Properties predicted by machine learning (not simulated directly):

compound, functional, interface energy [J/m²]
CoAl/CdZnTe₂(110) interface, ML-DFT (r2SCAN), 1.37
TiGa₃/GaAs(110) interface, ML-DFT (r2SCAN), 1.06
Ni2Ge on H-terminated diamond(110), ML-DFT (r2SCAN), 0.49
OsB₂/AlP(001) interface, ML-DFT (r2SCAN), 1.71
V/Ga₂AsSb(001) interface, ML-DFT (r2SCAN), 0.36
NbB₂/3C-SiC(001) interface, ML-DFT (r2SCAN), 2.05
RhPb2 on In2AsP(001), ML-DFT (r2SCAN), 0.52
MoP on AlGaN2(0001), ML-DFT (r2SCAN), 1.35
NiBi2 on InAlP2(001), ML-DFT (r2SCAN), 0.52
Sc3RuC4 on InP(110), ML-DFT (r2SCAN), -0.29
VSi₂/ZnO(0001) interface, ML-DFT (r2SCAN), 0.09
ScPt/6H-SiC(0001) interface, ML-DFT (r2SCAN), 1.60
Nb6C5 on InGaP2(110), ML-DFT (r2SCAN), 0.92
TaRu on AlGaAs2(110), ML-DFT (r2SCAN), 0.61
ScRh₃/F-terminated diamond(001) interface, ML-DFT (r2SCAN), -2.36
Au₃In/SiGe(001) interface, ML-DFT (r2SCAN), 0.44
"NbB₂/Si(111) interface, with Ge segregation", ML-DFT (r2SCAN), 1.27
Pd5In3 on Ga2AsP(110), ML-DFT (r2SCAN), 0.78
PtIn₂/β-Ga₂O₃(2̄01) interface, ML-DFT (r2SCAN), 1.32
NiB/SiGe(110) interface, ML-DFT (r2SCAN), 0.60
HfH₂/Si(110) interface, ML-DFT (r2SCAN), 0.99
BePd on InGaP2(001), ML-DFT (r2SCAN), 0.79
VIr on CdSe(0001), ML-DFT (r2SCAN), 1.16
TaIr3 on ZnSe(001), ML-DFT (r2SCAN), 1.68